Surrogate-model predictions for known or invented materials (not first-principles results):

Compound, Symmetry, System, Theory, Remark, (0/+) charge transition level above the VBM [eV]
tetragonal BiLaO2Br2, "P4mm, #99", Br_i defect, ML-r2SCAN with HSE06 band edges, further charges may be stable, 1.4
monoclinic Ga4GeO8, "C2/m, #12", Mn_Ga defect, ML-r2SCAN with HSE06 band edges, further charges may be stable, 2.1
orthorhombic ZnBaP14, "Pnma, #62", P_Ba defect, ML-r2SCAN+rVV10 with HSE06 band edges, further charges may be stable, 0.8
In2Ca3Si3O12 garnet, -, Ni_In defect, ML-r2SCAN with HSE06 band edges, further charges may be stable, 1.4
t-zirconium dioxide, -, Mn_Zr defect, ML-r2SCAN with HSE06 band edges, further charges may be stable, 1.4
monoclinic TlRb3O3, "P21/c, #14", V_O defect, ML-HSE06, further charges may be stable, 1.5
tetragonal ordered AlAs0.5P0.5, "P-4m2, #115", P_Al defect, ML-r2SCAN with HSE06 band edges, further charges may be stable, 1.4
trigonal SiCH3, "P-3, #147", Sb_H defect, ML-r2SCAN with HSE06 band edges, further charges may be stable, 1.2
cubic TiGaAcBaO6, "F-43m, #216", V_O defect, ML-HSE06, further charges may be stable, 3.5
PdSnS, P213, S vacancy, ML-DD-RSH-CAM, further charges may be stable, 0.2
monoclinic Pb2Rb2S3, "C2/c, #15", V_Rb defect, ML-HSE06, further charges may be stable, 0.2
orthorhombic yttrium molybdate, "Pba2, #32", Mg_Y defect, ML-r2SCAN with HSE06 band edges, further charges may be stable, 0.8
trigonal ordered Mg0.125Zn0.875Se, "P3m1, #156", Zn_i defect, ML-r2SCAN with HSE06 band edges, further charges may be stable, 2.0
monoclinic LiSi6N4, "Cc, #9", P_Si defect, ML-DD-RSH-CAM, further charges may be stable, 1.9
triclinic Sn3Zn3P4, "P1, #1", Sb_Sn defect, ML-r2SCAN+rVV10 with HSE06 band edges, further charges may be stable, 0.6
monoclinic beryllium azide, "P21/c, #14", O_N defect, ML-HSE06, further charges may be stable, 1.9
monoclinic Ca4SiAs4, "Cm, #8", Si_As defect, ML-r2SCAN with HSE06 band edges, further charges may be stable, 0.1
monoclinic KC3O5N4H, "P21/c, #14", V_O defect, ML-HSE06, further charges may be stable, 0.7
MgS, F-43m, Al on Mg's site, ML-r2SCAN with HSE06 band edges, further charges may be stable, 4.3
orthorhombic ZrSn5Si4O15, "Cmm2, #35", V_O defect, ML-HSE06, further charges may be stable, 1.8
monoclinic AuSiAs, "C2, #5", Ge_As defect, ML-r2SCAN with HSE06 band edges, further charges may be stable, 0.0
AuMg2GaS4, I-42m, Fe on Mg's site, ML-r2SCAN with HSE06 band edges, further charges may be stable, 0.8
monoclinic TiCu2O4, "P2, #3", V_Ti defect, ML-HSE06, further charges may be stable, 0.4
walstromite (Ca2BaSi3O9), -, Li_Ca defect, ML-r2SCAN with HSE06 band edges, further charges may be stable, 0.6
αII-vanadium oxyphosphate, -, Ti_V defect, ML-HSE06, further charges may be stable, 0.6
tetragonal BiLi2BS4, "I-4, #82", Co_Li defect, ML-HSE06, further charges may be stable, 1.6
triclinic RbZn2HP2O8, "P-1, #2", N_O defect, ML-HSE06, further charges may be stable, 0.3
triclinic C14H18Br2HgN2, "P-1, #2", V_Hg defect, ML-HSE06, further charges may be stable, 0.6
NaLaGa4S8, Fddd, Si on Ga's site, ML-HSE06, further charges may be stable, 3.1
Ba3SiO, Imma, interstitial Ba, ML-r2SCAN with HSE06 band edges, further charges may be stable, 0.3
orthorhombic InNaSb3As, "Pnma, #62", Sn_As defect, ML-HSE06, further charges may be stable, 0.0
orthorhombic HgSr2AsP, "Cmc21, #36", La_Sr defect, ML-HSE06, further charges may be stable, 0.8